Rough figures, taken from calculations and perturbed at random

Si-I, tellurium–gallium complex (Te_Si–Ga_Si) by approximate HSE06 -> Eb for Ga_Si^{-} + Te_Si^{2+} ⇌ (Ga_Si–Te_Si)^{+} (positive if bound) 1.43 eV
alpha-Al2O3 in R-3c, #167, zirconium–carbon complex (Zr_Al–C_O) by approximate HSE06 -> Eb for C_O^{-} + Zr_Al^{+} ⇌ (C_O–Zr_Al)^{0} (positive if bound) 0.77 eV
baddeleyite (ZrO2), silicon–carbon complex (Si_Zr–C_O) by approximate HSE06 -> Eb for neutral pair from neutral constituents (positive if bound) 2.09 eV
β-Si3N4 in P6_3/m, #176, vacancy–hafnium complex (V_Si–Hf_Si) by approximate HSE06 (remark: the host may rearrange around Hf_Si–v_Si(-1); Hf_Si–v_Si can rearrange into a lower defect; v_Si can rearrange into a lower defect) -> Eb for Hf_Si^{0} + V_Si^{-} ⇌ (Hf_Si–V_Si)^{-} (positive if bound) 1.17 eV
ordered Hf0.5Zr0.5O2 in Pc, #7, silicon–carbon complex (Si_Hf–C_O), ordered alloy phase by approximate HSE06 -> Eb for C_O^{+} + Si_Hf^{0} ⇌ (C_O–Si_Hf)^{+} (positive if bound) 2.68 eV
beta-Ga2O3 in C2/m, #12, zinc–carbon complex (Zn_Ga–C_O) by approximate HSE06 -> Eb for C_O^{+} + Zn_Ga^{-} ⇌ (C_O–Zn_Ga)^{0} (positive if bound) 0.62 eV
monoclinic HfO2 in P21/c, La on Hf's site next to Sn on Hf's site by approximate HSE06 -> Eb for La_Hf^{-} + Sn_Hf^{2-} ⇌ (La_Hf–Sn_Hf)^{3-} (positive if bound) -0.57 eV
wurtzite GaN in P63mc, Cd on Ga's site next to a vacancy of Ga by approximate HSE06 (remark: Cd_Ga–v_Ga(0) can rearrange into a lower defect; the host may rearrange around Cd_Ga–v_Ga(0); Cd_Ga–v_Ga can rearrange into a lower defect) -> Eb for Cd_Ga^{-} + V_Ga^{+} ⇌ (Cd_Ga–V_Ga)^{0} (positive if bound) 0.95 eV
rutile GeO2 in P4_2/mnm, #136, nitrogen–gallium complex (N_O–Ga_Ge) by approximate HSE06 -> Eb for Ga_Ge^{-} + N_O^{0} ⇌ (Ga_Ge–N_O)^{-} (positive if bound) 0.1 eV
alpha-quartz SiO2, magnesium–gallium complex (Mg_Si–Ga_Si) by approximate HSE06 (remark: the host may rearrange around Mg_Si(0)) -> Eb for Ga_Si^{-} + Mg_Si^{0} ⇌ (Ga_Si–Mg_Si)^{-} (positive if bound) 1.25 eV
rhombohedral LaAlO3, hydrogen–nitrogen complex (H_i–N_O) by approximate HSE06 (remark: the host may rearrange around N_O–H_i(+2)) -> Eb for N_O^{+} + H_i^{+} ⇌ (N_O–H_i)^{2+} (positive if bound) 0.52 eV
2H-WS2 in P63/mmc, vacancy of S next to a vacancy of W by approximate HSE06 -> Eb for V_S^{0} + V_W^{2-} ⇌ (V_S–V_W)^{2-} (positive if bound) 2.44 eV
zinc-blende ZnSe in F-43m, Cl on Se's site next to Cl on Se's site by approximate HSE06 -> Eb for p-type limit, EF = Ev (positive if bound) -0.29 eV
MgO in Fm-3m, Li on Mg's site next to Li on Mg's site by approximate HSE06 -> Eb for Li_Mg^{-} + Li_Mg^{0} ⇌ (Li_Mg–Li_Mg)^{-} (positive if bound) 0.09 eV
4H-SiC in P6_3mc, #186, sulfur–boron complex (S_C–B_Si) by approximate HSE06 -> Eb for p-type limit, EF = Ev (positive if bound) 2.09 eV
w-AlN, magnesium–carbon complex (Mg_Al–C_N) by approximate HSE06 (remark: C_N–Mg_Al(+5) can rearrange into a lower defect; C_N–Mg_Al(+5) may not be converged; C_N(+5) may not be converged) -> Eb for C_N^{5+} + Mg_Al^{0} ⇌ (C_N–Mg_Al)^{5+} (positive if bound) 3.2 eV